# Values estimated by a neural network

According to ML-DFT (PBEsol), Ge5La3Si5U3 (I212121, orthorhombic) has an electron-phonon resistivity at 300 K of 122 μΩ cm.

At the ML-DFT (PBEsol) level, Ga7Mg3Ru2 (C2/c, monoclinic) shows an electron-phonon resistivity at 300 K of 61 μΩ cm.

At the ML-DFT (PBEsol) level, AgNi2Sn (Pmma, orthorhombic) shows an electron-phonon resistivity at 300 K of 10 μΩ cm.

According to ML-DFT (r2SCAN), Ga2HfSc (I41/amd, tetragonal) has an electron-phonon resistivity at 300 K of 45 μΩ cm.

According to ML-DFT (r2SCAN), Al5La28Pt15 (Cmmm, orthorhombic) has an electron-phonon resistivity at 300 K of 226 μΩ cm.

At the ML-DFT (r2SCAN) level, ScIrGa4Al (P4/mmm) shows an electron-phonon resistivity at 300 K of 18 μΩ cm.

According to ML-DFT (r2SCAN), Dy3N4Zr (Cmmm, orthorhombic) has an electron-phonon resistivity at 300 K of 16 μΩ cm.

According to ML-DFT (r2SCAN), Mg9AlNi2Se8S4 (P-43n) has an electron-phonon resistivity at 300 K of 73 μΩ cm.

According to ML-DFT (r2SCAN), IrPr2Sc (Cm, monoclinic) has an electron-phonon resistivity at 300 K of 115 μΩ cm.

At the ML-DFT (PBEsol) level, As3Ba4 (R-3m, rhombohedral) shows an electron-phonon resistivity at 300 K of 154 μΩ cm.

At the ML-DFT (r2SCAN) level, Ge2Lu2Os2Rh3 (Cmme, orthorhombic) shows an electron-phonon resistivity at 300 K of 54 μΩ cm.

According to ML-DFT (r2SCAN), TiSe (titanium monoselenide) (P63/mmc, hexagonal) has an electron-phonon resistivity at 300 K of 72 μΩ cm.